Estimated by a model fitted to DFT

α-aluminum(III) oxide, complex formed by Ca incorporated on the Al sublattice and Li incorporated on the Al sublattice (Ca<sub>Al</sub>–Li<sub>Al</sub>) by ML-predicted HSE06 → pairing energy (Ca<sub>Al</sub><sup>×</sup> + Li<sub>Al</sub><sup>×</sup> -> (Ca<sub>Al</sub>-Li<sub>Al</sub>)<sup>×</sup>, > 0 is attractive) 1.48 eV